Machine-learning estimates, not calculations

{"compound": "Pmmn Cu3Ge(100) on P6/mmm La10Si8O3(10-10)", "method": "estimated r²SCAN+rVV10", "work of separation [J/m²]": 2.16}
{"compound": "orthorhombic Ir2Si(001) on a cubic Co2MnSi(111) substrate", "method": "estimated r²SCAN+rVV10", "work of separation [J/m²]": 4.32}
{"compound": "cubic PtSn2(111) on an antifluorite Rh2P(111) substrate", "method": "estimated r²SCAN+rVV10", "work of separation [J/m²]": 1.9}
{"compound": "fergusonite GdNbO4(010) on a rhombohedral NaHF2(01-12) substrate", "method": "estimated r²SCAN+rVV10", "work of separation [J/m²]": 0.64}
{"compound": "trigonal SiTe2(10-10) on an olivine-type BeAl2O4(100) substrate", "method": "estimated r²SCAN+rVV10", "remark": "this method failed a lab check: work of separation", "work of separation [J/m²]": 0.48}
{"compound": "cubic SrS(100) on an orthorhombic PbBr2(100) substrate", "method": "estimated r²SCAN+rVV10", "work of separation [J/m²]": 0.59}
{"compound": "Sr(111) deposited on Al2O3(0001) (corundum type)", "method": "estimated r²SCAN+rVV10", "remark": "this method failed a lab check: a work of adhesion's change between two substrates", "work of separation [J/m²]": 1.54}
{"compound": "hexagonal Zr(0001) on a hexagonal LaGa2(0001) substrate", "method": "estimated r²SCAN+rVV10", "work of separation [J/m²]": 3.31}